Estimated by a model fitted to DFT

Calculations on a complex of iron in place of one hafnium atom and substitutional strontium on the hafnium sublattice in baddeleyite-type HfO2 with ML-estimated HSE06 (remark: shallow levels aren't counted) yield a position of the +1/0 level above the VBM of 0.51 eV. Calculations on Mn replacing an Al atom next to an extra, interstitial Na atom in wurtzite AlN in P63mc with ML-HSE06 (remark: shallow levels aren't counted) yield a transition level above valence band (0/-1) of 5.56 eV. With ML-HSE06, we obtain for a complex of Ba on the Ga site and a Cr_i interstitial in beta-Ga2O3 in C2/m (remark: shallow levels aren't counted) a position of the 0/-1 level above the VBM of 4.11 eV. With ML-estimated HSE06, we obtain for Al on the Si site paired with an Al_Si substitution in β-Si3N4 (remark: shallow levels aren't counted) a thermodynamic -1/-2 level above the valence band of 1.58 eV.